* CaZrPd2 in P4/mmm: ML-r2SCAN meta-GGA predicted energy gap 0.00 eV
* Ba₃Be₂O₅ in P2₁/c, monoclinic: ML-r2SCANh electronic dielectric constant 3.36
* Ba₂AgSi in R3m, rhombohedral: ML-r2SCAN meta-GGA bulk modulus K 16.2 GPa
* scandium(0001) coating on lead tungstate (101) (scheelite structure): ML-r2SCAN+rVV10 (remark: this method failed a lab check) work of separation W_sep 2.66 J m-2
* Hf₅In₂H₃F in Pmmn, orthorhombic: ML-GGA-PBEsol electrical resistivity at 300 K 51 μΩ cm
* Li2NiSiO4 in P3: ML-r2SCAN+U electron effective mass 23.0 m_0
* SrHf7Mg2O17 in P-62c: ML-r2SCAN meta-GGA bulk modulus K 187 GPa
* Cu₃Ca/a-HfO₂ interface: ML-r2SCAN meta-GGA (remark: a learned potential made the glass; this method failed a lab check) effective work function 3.37 eV
* amorphous Si89Au11 oxynitride with 10% N: ML-r2SCAN meta-GGA (remark: a learned potential made the glass) formation energy -2.56 eV atom⁻¹
* CuGaSnS₄(100) slab in I4̄, tetragonal, from the bulk band edges: ML-r2SCAN meta-GGA ionization energy 6.19 eV
* CuGaSb₂ in Pca2₁, orthorhombic: ML-r2SCAN+rVV10 heat of formation -0.01 eV atom⁻¹
* Dy3Fe2Co9Pt4 in P63mc: ML-r2SCAN meta-GGA plasma frequency ω_p 2.57 eV
* P63/mmc Ta2AlC(0001) on I41/amd TiO2(112): ML-r2SCAN+rVV10 (remark: this method failed a lab check) work of separation W_sep 2.70 J m-2
* Sr(001) on RuSi(110) (caesium chloride structure): ML-r2SCAN+rVV10 (remark: this method failed a lab check) work of separation W_sep 1.92 J m-2
* Ga₃ZrO₆ in P2₁/c, monoclinic: ML-r2SCAN meta-GGA r2SCAN-BTE orientationally averaged lattice thermal conductivity at 300 K in the isotopically pure limit 2.63 W/m·K
* PbHfₓGe₁₋ₓO₃ (x = 0.25)–KNbₓSb₁₋ₓO₃ (x = 0.75) heterointerface, coherently strained to (001)-oriented KTaO₃: an ML model of a dielectric-dependent hybrid + spin-orbit coupling (remark: this method failed a lab check) conduction-band edge of KNb₀.₇₅Sb₀.₂₅O₃ above that of PbHf₀.₂₅Ge₀.₇₅O₃ -0.59 eV
* Ta4WMo5 in P21: ML-r2SCAN meta-GGA bulk modulus K 251 GPa
* Al₂Te₂S in P4₁, tetragonal: ML-r2SCAN meta-GGA (remark: without LO-TO splitting) highest phonon wavenumber at q = 0 (without LO–TO splitting) 464 cm^-1
* crystalline W₃MoN₄/a-HfO₂ interface, with 4.5 O/nm² at the interface: ML-r2SCAN meta-GGA (remark: a learned potential made the glass) unrelaxed interfacial separation energy per unit area 4.08 J m-2
* Ba₃Sc₂Si₃O₁₂ in Ia3̄d, cubic: ML-r2SCAN0 (remark: without LO-TO splitting) highest phonon wavenumber at q = 0 (without LO–TO splitting) 972 cm^-1
* InZr3N2 in P63/mmc, neutral In vacancy, In-rich: ML-r2SCAN meta-GGA formation energy 2.77 eV
* Ce₉Ag₃GeS₁₉ in Cmc2₁, orthorhombic: ML-HSE06 hybrid DFT heat of formation -1.76 eV atom⁻¹
* As₃N₅(110) slab in Pna2₁, orthorhombic: ML-r2SCAN meta-GGA ionization energy 5.86 eV
* SrCa₂AuZn₂Si₃(112) slab in Cmcm, orthorhombic: ML-DFT-LDA vacuum work function 3.75 eV
* Al₀.₀₆₂₅Ga₀.₉₃₇₅As₀.₃₁₂₅P₀.₆₈₇₅–GaAs₁₋ₓPₓ (x = 0.375) heterointerface, coherently strained to (110)-oriented Ge: ML-HSE06 + spin-orbit coupling (remark: this method failed a lab check) conduction-band edge of GaAs₀.₆₂₅P₀.₃₇₅ above that of Al₀.₀₆₂₅Ga₀.₉₃₇₅As₀.₃₁₂₅P₀.₆₈₇₅ -0.07 eV
* Co₂NiPt₈ in C2/m, monoclinic: ML-r2SCAN meta-GGA heat of formation -0.08 eV atom⁻¹
* Ba₈NiNb₆O₂₄ in P3̄m1, trigonal: ML-HSE06 hybrid DFT predicted energy gap 4.06 eV
* TaPtTe₃ in R3̄m, rhombohedral: ML-r2SCAN+rVV10 bulk modulus K 41.3 GPa
* Nb₂Ni₂In(001) slab in P4/mbm, tetragonal: ML-GGA-PBEsol E_surf 2.30 J m-2
* Sb2CNH3F14 in P21/m: ML-HSE06 hybrid DFT electronic dielectric constant 1.92
* In₂P₂O₇ in P2₁/c, monoclinic: ML-r2SCAN meta-GGA effective mass of holes 5.1 m_0
* Mn9Pd23 in P4/mmm: ML-r2SCAN meta-GGA (remark: without LO-TO splitting) highest phonon wavenumber at q = 0 (without LO–TO splitting) 229 cm^-1